These calculated values have been blurred a little, so none is exact.

Within the approximate r2SCAN+rVV10 with HSE06 band edges approximation, the CBM of SiH relative to Bi2Se3 for 1L-SiH/1L-Bi2Se3 takes the value 2.90 eV.
Note on vacancy-mediated vanadium diffusion on the Ni sublattice in Ni: 3D migration energy barrier Em with approximate DFT-r2SCAN is about 1.06 eV.
Within approximate DFT-HSE06, the binding energy Eb for Fermi level in the middle of the gap (energy cost of separating the pair) for Na on Cd's site next to interstitial H in zinc-blende CdTe (F-43m) comes to 0.7 eV.
Note on Pb substituting for Ge at the interface between GaAs and the Ge(001) substrate (0.78×10¹⁴ atoms/cm²): band offset shift (GaAs − Ge) with approximate DFT-r2SCAN is about 0.03 eV.
With the approximate r2SCAN with HSE06 band edges functional, the φBp for the PdBi2–GaN (0001) interface (remark: this method failed its lab check) works out to 2.52 eV.
Result for cubic GaSb (110) grown on cubic Y2O3 (110), approximate r2SCAN+rVV10 with HSE06 band edges level, VBM of GaSb relative to Y2O3: 2.52 eV.
In the case of the B-decorated Σ17(410) boundary in W (interstitial position 1), the segregation energy per defect from approximate DFT-r2SCAN is -4.26 eV.
